Q: What does ML-HSE06 give for SrLuZn₃GaO₇ (P6₃mc)?
A: The ε∞ is 3.49.

Task: estimate the ML-PBEsol result for the (221) surface of Zr4O (Cmce).
Answer: electron work function 3.73 eV

Q: What does ML-r2SCAN give for the (23-1) surface of HfTe₇Se₈O₃₂ (P1)?
A: The valence band maximum below the vacuum level is 6.65 eV.

Q: What does ML-r2SCAN give for Cd on AlN(0001)?
A: The interfacial energy per unit area (γ_int) is 1.75 J/m^2.